Neural-network predictions (not simulated directly):

ML-r²SCAN+rVV10 with HSE06 band edges predicts that an antimony(0001)/lanthanum indate (100) stack has an Ec − EF at the interface of 1.46 eV.
ML-r²SCAN+rVV10 with HSE06 band edges gives a gold(111)/lithium gallate (100) stack an Ec − EF at the interface of 2.41 eV.
ML-r²SCAN+rVV10 with HSE06 band edges gives a CuAu(101)/Sr-ended strontium hafnate (010) stack an Ec − EF at the interface of 3.04 eV.
ML-r²SCAN+rVV10 with HSE06 band edges predicts that a calcium(001)/K-ended potassium magnesium fluoride (001) stack has an Ec − EF at the interface of 1.96 eV.
ML-r²SCAN+rVV10 with HSE06 band edges gives a copper(111)/lanthanum scandate (100) stack an Ec − EF at the interface of 2.44 eV.
ML-r²SCAN+rVV10 with HSE06 band edges gives an osmium(0001)/YLF(112) stack an Ec − EF at the interface of 4.47 eV.
ML-r²SCAN+rVV10 with HSE06 band edges gives a Pt3Sn(111)/yttrium orthosilicate (001) stack an Ec − EF at the interface of 3.88 eV.
ML-r²SCAN+rVV10 with HSE06 band edges predicts that a strontium(001)/sodium tantalate (001) stack has an Ec − EF at the interface of -0.18 eV.
ML-r²SCAN+rVV10 with HSE06 band edges gives Na(110) on GeO2(101) (rutile structure) an Ec − EF at the interface of 0.26 eV.
ML-r²SCAN+rVV10 with HSE06 band edges predicts that a ruthenium(0001)/strontium orthotitanate (001) stack has an Ec − EF at the interface of 0.83 eV.
ML-r²SCAN+rVV10 with HSE06 band edges predicts that a CuZn(110)/zinc fluoride (100) stack has an Ec − EF at the interface of 1.31 eV.
ML-r²SCAN+rVV10 with HSE06 band edges predicts that Pt(001) on GeO2(101) (rutile structure) has an Ec − EF at the interface of 1.10 eV.
ML-r²SCAN+rVV10 with HSE06 band edges gives an AgMg(110)/aluminum phosphate (10−12) stack an Ec − EF at the interface of 2.16 eV.
ML-r²SCAN+rVV10 with HSE06 band edges gives a nickel(001)/sodium oxide (111) stack an Ec − EF at the interface of 2.51 eV.
ML-r²SCAN+rVV10 with HSE06 band edges gives a copper(001)/magnesium oxide (110) stack an Ec − EF at the interface of 3.09 eV.
ML-r²SCAN+rVV10 with HSE06 band edges gives a cobalt aluminide (110)/yttrium tantalate (010) stack an Ec − EF at the interface of 1.10 eV.
ML-r²SCAN+rVV10 with HSE06 band edges predicts that an yttrium(0001)/corundum-structured alumina(01−12) stack has an Ec − EF at the interface of 3.03 eV.
ML-r²SCAN+rVV10 with HSE06 band edges predicts that a copper(111)/gallium phosphate (01−12) stack has an Ec − EF at the interface of 2.51 eV.
ML-r²SCAN+rVV10 with HSE06 band edges predicts that a rhodium(001)/cuprous oxide (111) stack has an Ec − EF at the interface of 1.13 eV.
ML-r²SCAN+rVV10 with HSE06 band edges gives a zinc(0001)/beryllium oxide (10−10) stack an Ec − EF at the interface of 4.86 eV.
ML-r²SCAN+rVV10 with HSE06 band edges predicts that an antimony(0001)/potassium bromide (001) stack has an Ec − EF at the interface of 3.12 eV.
ML-r²SCAN+rVV10 with HSE06 band edges gives a gallium(010)/tin dioxide (100) stack an Ec − EF at the interface of -0.55 eV.
ML-r²SCAN+rVV10 with HSE06 band edges predicts that Au(111) on CaZrO3(001) (orthorhombic perovskite structure) has an Ec − EF at the interface of 2.66 eV.
ML-r²SCAN+rVV10 with HSE06 band edges predicts that Mo(110) on Hf-ended SrHfO3(010) (orthorhombic perovskite structure) has an Ec − EF at the interface of 1.94 eV.
ML-r²SCAN+rVV10 with HSE06 band edges gives a gold(001)/lanthanum oxyorthosilicate (−101) stack an Ec − EF at the interface of 3.55 eV.
ML-r²SCAN+rVV10 with HSE06 band edges gives a nickel monoaluminide (110)/anatase-structured titanium dioxide (001) stack an Ec − EF at the interface of 0.11 eV.
ML-r²SCAN+rVV10 with HSE06 band edges gives a rhenium(0001)/sodium chloride (110) stack an Ec − EF at the interface of 2.49 eV.
ML-r²SCAN+rVV10 with HSE06 band edges gives a tantalum(110)/aluminum phosphate (10−12) stack an Ec − EF at the interface of 2.82 eV.
ML-r²SCAN+rVV10 with HSE06 band edges predicts that an indium(101)/strontium oxide (110) stack has an Ec − EF at the interface of 1.22 eV.
ML-r²SCAN+rVV10 with HSE06 band edges predicts that Zn(0001) on Al-ended LiAlO2(101) (γ-LiAlO2 structure) has an Ec − EF at the interface of 2.74 eV.
ML-r²SCAN+rVV10 with HSE06 band edges predicts that an indium(101)/Mg-ended potassium magnesium fluoride (001) stack has an Ec − EF at the interface of 4.23 eV.